Formula & Symmetry & Theory & Valence-band separation E$_{v1}$ − E$_{v2}$ within the VBM spin channel [eV] \\
\hline
Ge$_2$O$_6$TiV & Cc, #9 & ML-r2SCAN+U & 0.024 \\
La4Al2Co2Si3O18 & P-1 & ML-r2SCAN+U & 0.017 \\
NaNpRbS$_3$ & Cmcm, #63 & ML-r²SCAN & 0.001 \\
Li2Sr12Mn4Ru3O27 & P3 & ML-r2SCAN+U & 0.015 \\
Ba$_{16}$Fe$_3$Mn$_8$O$_{38}$Ta$_3$ & Cmmm, #65 & ML-r2SCAN+U & 0.037 \\
Hf2Mn2O7 & C2/c & ML-r2SCAN+U & 0.023 \\
Cl$_2$GdLaO$_2$ & P4mm, #99 & ML-r²SCAN & 0.008 \\
KVICl$_6$ & P1 & ML-r2SCAN+U+rVV10 & 0.177 \\